Predictions of a model fitted to DFT for materials that may not exist

ML-r2SCAN run on MoTiSc2O8 (I-4, tetragonal) finished: refractive index anisotropy (Δn) = 0.144
ML-r2SCAN and r2SCAN+rVV10 run on ordered KIn0.5Ga0.5TeSe (C2, monoclinic) finished: refractive index anisotropy (Δn) = 0.392
ML-r2SCAN, of the electrons alone, at long wavelengths run on Rb2EuC2O6 (R-3m, rhombohedral) finished: refractive index anisotropy (Δn) = 0.160
ML-HSE06 run on Sc2FeCuO6 (Pmmn, orthorhombic) finished: refractive index anisotropy (Δn) = 0.305